Machine-learning estimates (not calculations).

Calculations on Si2Bi3Mo5P3Rh3 [P1, #1] with ML-r²SCAN yield a formation energy of -0.38 eV per atom. With ML-r²SCAN, we obtain for Ga3Al4Sr [P4/mmm, #123] a formation energy of -0.28 eV per atom. Calculations on Nb8LiN [P3m1, #156] with ML-r²SCAN yield a formation energy of -0.21 eV per atom. Calculations on CoZnCl4 [C2221, #20] with ML-r2SCAN+U yield a formation energy of -1.20 eV per atom. With ML-r2SCAN+U, we obtain for MnAs4O8 [P-1] a formation energy of -1.46 eV per atom. With ML-r²SCAN, we obtain for AlZnCuSe3 [C2221, #20] a formation energy of -0.78 eV per atom. Calculations on ordered ScSe1.5S1.5 [Pm, #6] with ML-HSE06+D3 yield a formation energy of -1.29 eV per atom. Calculations on Dy2Mn3Si5 [P4/mnc] with ML-r²SCAN yield a formation energy of -0.58 eV per atom.